We used a machine-learned model to estimate what the named method would give for every value below; these are not calculations or measurements. Some random noise has been added.

We report the ML-predicted HSE06 binding energy (positive if they attract) (between neutral defects) for a phosphorus substitutional on tellurium adjacent to a zirconium interstitial in CdTe as 2.3 eV.
For Al on B's site next to interstitial Nb in BN (F-43m), the ML-predicted HSE06 binding energy for neutral defects (isolated defects minus complex) is 0.56 eV.
The ML-predicted HSE06 prediction for the binding energy (positive if they attract) (between neutral defects) of a V_P-Feᵢ pair in zinc-blende gallium monophosphide (F4̄3m, no. 216) is 2.3 eV.
In the ML-predicted HSE06 description of Cr on Sn's site next to Re on Sn's site in alpha-SnO (P4/nmm), the E_b (neutral pair from neutral constituents, energy released on pairing) is about 0.6 eV.
For a system consisting of In on Ge's site next to interstitial Nb in alpha-quartz GeO2 (P3121), the ML-predicted HSE06 E_bind for neutral pair from neutral constituents (positive = bound) is about 6.3 eV.
With ML-predicted HSE06, the binding energy Eb for neutral defects (positive = bound) for interstitial Pd next to interstitial Sc in ZnTe (F-43m) is 1.3 eV.
[ML-predicted HSE06] The binding energy (positive if they attract) (between neutral defects) for Sb replacing Ga complexed with the Cu interstitial in CuAu-type InGaAs2 (an ordered alloy) is about 0.4 eV.
Estimated binding energy Eb (positive if bound) for neutral pair from neutral constituents for a missing In atom next to Al in an interstitial position in CuAu-I ordered GaInAs2 (an ordered alloy) (ML-predicted HSE06): 4.1 eV.
The ML-predicted HSE06 result for the complex binding energy for neutral pair from neutral constituents (energy released on pairing) of a vanadium substitutional on Sn complexed with a Ge substitutional on Sn in α-SnO (P4/nmm) is 0.4 eV.
ML-predicted HSE06 complex binding energy (neutral pair from neutral constituents, positive means attraction) for a N–Ni defect pair (N_{i}–Ni_{Hf}) in hafnium oxide HfO2 (Pca2_1, orthorhombic): 2.0 eV.
The table lists the ML-predicted HSE06 association energy (neutral defects, energy cost of separating the pair) for interstitial S next to interstitial Ti in bixbyite In2O3 (Ia-3) as about 3.74 eV.
The value we adopt for the ML-predicted HSE06 complex binding energy (positive if bound) for neutral defects of Mn(In)-C(i) in bixbyite In2O3 (Ia-3, no. 206) is about 1.8 eV.
Turning to the complex formed by a boron-on-zinc substitution and a fluorine-on-sulfur substitution in zinc-blende ZnS (F-43m), the ML-predicted HSE06 binding energy (positive if they attract) (between neutral defects) amounts to 0.60 eV.
